crystalline MoZr electrode on a-HfSiO4 / ML-r2SCAN (remark: a learned potential made the glass; this method failed a lab check) / eWF: 3.95 eV
ScNbO4 (I41md) / ML-DD-r²SCANH with spin-orbit coupling / predicted Eg: 4.68 eV
MgInNO (R3m) / ML-r2SCAN (remark: without LO-TO splitting) / highest phonon wavenumber at q = 0 (without LO–TO splitting): 594 cm-1
Ba2ZnO3 (C2/c, No. 15) / ML-r²SCAN0 / high-frequency dielectric constant: 3.62
In2Ga2Re2P9 (R3m, No. 160) / ML-r²SCANh (remark: without LO-TO splitting) / highest phonon wavenumber at q = 0 (without LO–TO splitting): 456 cm-1
Ra2SrSe3 (P-3m1, No. 164), I_Se defect / ML-r²SCAN with HSE06 band edges (remark: further charges may be stable) / charge-state transition level (+/0) referenced to the VBM: 2.84 eV
Cd(HF)(AsF6)2 (P21/c), In on Cd's site, in the growth that favours it most / ML-r²SCAN with HSE06 band edges (remark: further charges may be stable) / defect formation energy E^f for a mid-gap Fermi level: -0.46 eV
Sr3Ga9B36C (R3m, No. 160) / ML-r2SCAN / static dielectric constant ε0: 12.7
a-Bi2O3-B2O3 (molar ratio 64:36) / ML-r²SCAN+rVV10 (remark: a learned potential made the glass) / E: 46.5 GPa
B2 HoRh(110)/SiO2(001) (P41212) / ML-r²SCAN+rVV10 (remark: this method failed a lab check) / work of separation: 2.87 J/m^2
Ba5SnHgTe7S (P-1, No. 2) / ML-r²SCAN+rVV10 / effective mass of holes: 1.11 m_e
Dy–AlN(0001) interface / ML-r2SCAN / interface energy: 0.08 J/m^2